Rough figures, taken from calculations and perturbed at random

| compound | symmetry | system | method | remark | result |
|---|---|---|---|---|---|
| 4H-SiC | P63mc | Cl on C's site next to interstitial N | approximate DFT-HSE06 | N_i can rearrange into a lower defect | pairing energy (neutral defects, energy released on pairing) 3.16 eV |
| GaN | - | Li_Ga–Zn_Ga complex | approximate DFT-HSE06 | - | (-/2-) level relative to the valence band maximum 1.11 eV |
| polar orthorhombic HfO2 | No. 29 | Al_Hf–Sr_Hf complex | approximate DFT-HSE06 | - | pairing energy (Al_Hf (q = -1) + Sr_Hf (q = -2) → (Al_Hf–Sr_Hf) (q = -3), energy released on pairing) 0.07 eV |
| α-quartz SiO2 | - | As_i migration, q=+1, unpaired electrons: 2 | approximate DFT-HSE06 | The lowest form's or the saddle's largest moves, in the smaller cell and then in HSE06, add up to over 0.8 Å, so HSE06's value is less sure | migration barrier along [0 0 1] 0.4 eV |
| ordered Hf0.5Zr0.5O2 | No. 7 | Si_Hf–Si_Hf complex, modeled as an ordered alloy | approximate DFT-HSE06 | the host may rearrange around Si_Hf–Si_Hf(+2) | (2+/+) level relative to the valence band maximum 0.58 eV |
| α-Al2O3 | - | La_Al–Ti_Al complex | approximate DFT-HSE06 | - | pairing energy (La_Al (q = +2) + Ti_Al (q = +1) → (La_Al–Ti_Al) (q = +3), energy released on pairing) -0.29 eV |
| cubic Sc2O3 | Ia-3 | Al on Sc's site next to F on O's site | approximate DFT-HSE06 | - | pairing energy (Fermi level at the host's own trapped hole's level, energy released on pairing) -0.4 eV |
| beta-Ga2O3 | No. 12 | Zn_Ga–Li_i complex | approximate DFT-HSE06 | - | pairing energy (neutral defects, energy released on pairing) 4.26 eV |